Estimated by a model fitted to DFT

When a FeCo(110)/gallium arsenide (110) stack is calculated with ML-r²SCAN+rVV10 (remark: this method failed a lab check: work of separation), the work of separation is 2.38 J/m².
We ran ML-r²SCAN+rVV10 on Fddd Ag2SO4(011) on C2/m Gd3BiO3(100) and found that its work of separation is 1.78 J/m².
When Sc(0001) on TiSi(001) (FeB structure) is calculated with ML-r²SCAN+rVV10 (remark: this method has passed no lab check, and failed one on pairs that react), the work of separation is 3.04 J/m².
When Pm-3m TbHg(100) on R-3c LaCuO3(11-20) is calculated with ML-r²SCAN+rVV10, the work of separation is 5.56 J/m².
When a niobium phosphide (001)/PdGa(100) stack is calculated with ML-r²SCAN+rVV10, the work of separation is 3.51 J/m².
We ran ML-r²SCAN+rVV10 on a Ti<sub>2</sub>AlN(0001)/4H silicon carbide (10-10) stack (remark: this method failed a lab check: work of separation) and found that its work of separation is 4.6 J/m².
When R-3m PtTe(0001) on Pm-3m LaB6(111) is calculated with ML-r²SCAN+rVV10, the work of separation is 0.75 J/m².
When a niobium diarsenide (20-1)/zirconium disilicide (010) stack is calculated with ML-r²SCAN+rVV10, the work of separation is 2.9 J/m².
We ran ML-r²SCAN+rVV10 on a zirconium dihydride (112)/Co<sub>2</sub>MnGa(110) stack and found that its work of separation is 2.92 J/m².
We ran ML-r²SCAN+rVV10 on a ScAl<sub>3</sub>C<sub>3</sub>(0001)/calcium fluoride (111) stack and found that its work of separation is 1.07 J/m².
We ran ML-r²SCAN+rVV10 on Pbcn Mo2C(010) on Pnma Ir2Si(100) and found that its work of separation is 5.17 J/m².
When Fm-3m ThGe(100) on Pm-3m FeCo(110) is calculated with ML-r²SCAN+rVV10, the work of separation is 3.15 J/m².
When a hafnium(10-10)/barium orthoplumbate (001) stack is calculated with ML-r²SCAN+rVV10 (remark: this method failed a lab check: work of separation), the work of separation is 3.11 J/m².
We ran ML-r²SCAN+rVV10 on a Ti<sub>5</sub>Te<sub>4</sub>(110)/ZnPtF<sub>6</sub>(01-12) stack (remark: this method failed a lab check: work of separation) and found that its work of separation is 1.03 J/m².
When a titanium diantimonide (110)/erbium oxyselenide (01-11) stack is calculated with ML-r²SCAN+rVV10 (remark: this method failed a lab check: work of separation), the work of separation is 0.88 J/m².
When a film of iron(110) on N-ended ditantalum nitride (11−21) (ε-Fe2N structure) is calculated with ML-r²SCAN+rVV10 (remark: this method has passed no lab check, and failed one on pairs that react), the work of separation is 3.25 J/m².
When a ZrCoBi(100)/Ba<sub>3</sub>In<sub>2</sub>O<sub>6</sub>(001) stack is calculated with ML-r²SCAN+rVV10, the work of separation is 1.52 J/m².
We ran ML-r²SCAN+rVV10 on a copper dialuminide (110)/ferric oxide (0001) stack (remark: this method failed a lab check: work of separation) and found that its work of separation is 3.01 J/m².
We ran ML-r²SCAN+rVV10 on an indium antimonide (111)A/lead bromide (001) stack and found that its work of separation is 0.36 J/m².
When a cubic zinc sulfide (110)/sodium magnesium fluoride (001) stack is calculated with ML-r²SCAN+rVV10, the work of separation is 0.74 J/m².
When a Sr<sub>3</sub>Ti<sub>2</sub>O<sub>7</sub>(001)/lithium bromide (100) stack is calculated with ML-r²SCAN+rVV10, the work of separation is 0.82 J/m².
When a MnGa(001)/magnesium oxide (100) stack is calculated with ML-r²SCAN+rVV10 (remark: this method failed a lab check: work of separation), the work of separation is 0.89 J/m².
When C2/m Nb2Se(001) on P41212 Ti5Si4(100) is calculated with ML-r²SCAN+rVV10, the work of separation is 2.13 J/m².
We ran ML-r²SCAN+rVV10 on P-6m2 NbN(10-12) on C2/m Al2O3(100) (remark: this method failed a lab check: work of separation) and found that its work of separation is 2.36 J/m².